The following values are all machine-learning estimates of the named functional's results, rather than calculations or measurements. Some random noise has been added.

Result for Pd occupying one Ge site as a nearest neighbour of F on the Si sublattice in SiGe (F-43m), surrogate HSE06 level, pair stabilization energy (energy saved by combining two neutral defects into a neutral complex): 2.16 eV.
Surrogate r2SCAN relaxed separation work (lower of the values for leaving the impurity on the film or on the substrate) for RuAl(110)/W-ended tungsten carbide-type WC(0001) with H at an areal density of 5.5 nm^-2 between film and substrate (remark: not checked against measurements): 3.7 J/m2.
Here the interfacial dopant segregation energy for the Cu3Se2 (relaxed from COD 9009856)/Si(110) interface with a single Te atom replacing Si (remark: an idealized interface) is given by surrogate r2SCAN as -2.37 eV.
What does surrogate HSE06 give for the pair binding energy (energy of the isolated neutral defects minus that of the neutral pair) of a pair of adjacent defects in CdTe (F-43m) comprising Mn at a site normally held by Cd and P at a site normally held by Te? about 1.7 eV.
Surrogate HSE06 | an interstitial Nb atom added to a vacant site bordered by four Al in substitutional positions in Si (remark: all defects neutral) | stepwise interstitial binding energy | 1.8 eV
The bulk-to-interface transfer energy (dopant energy at the best interface site minus that in the semiconductor) that surrogate r2SCAN assigns to Zr at an interstitial site in the interfacial region of Yb/SiGe(110) (remark: an idealized interface) is -1.1 eV.
Here the incremental binding energy (separate cluster and interstitial minus the combined complex, all neutral) for the complex formed when Ti at an interstitial site joins the Si4V cluster in Ge is given by surrogate HSE06 as 3.68 eV.
Surrogate HSE06 binding energy for the nearest-neighbour pair of one Nb atom adsorbed on the sheet and a single Cl atom replacing S in monolayer MoS2 (remark: all defects neutral): 2.7 eV.
If surrogate HSE06 is used for the nearest-neighbour pair of the O interstitial and an interstitial Co atom in bulk hexagonal BN, the resulting neutral complex binding energy is 4.71 eV.
Using surrogate r2SCAN, we find that the bulk-to-interface transfer energy (dopant energy at the best interface site minus that in the semiconductor) for one Nb atom in an interstitial position at the junction of Gd and Si(001) (remark: an idealized interface) is -1.9 eV.
Estimated binding energy (cost of moving the two defects far apart, all species neutral) for the B interstitial and a single Mo interstitial side by side in Ge (surrogate HSE06): 2.2 eV.
System: the Ag(111)-on-MnP-type NiGe(111) interface carrying 6.1e14 N atoms per square centimetre (remark: this method has passed no lab check, and failed one on pairs that react); functional: surrogate r2SCAN+rVV10; separation energy per unit area (after relaxation, impurity kept on the side that minimizes the energy): 1.3 J/m².
For Zn on a host lattice site at the junction of Pt3In (relaxed from COD 9009698) and Si(110) (remark: an idealized interface), the energy of segregation (dopant at the optimal interface site minus dopant in the semiconductor) expected from surrogate r2SCAN is -2.09 eV.
Turning to As at a site normally held by S with the Pd adatom as its nearest neighbour in monolayer WS2, the surrogate HSE06 binding energy (drop in energy from two distant neutral defects to one neutral pair) amounts to 2.24 eV.
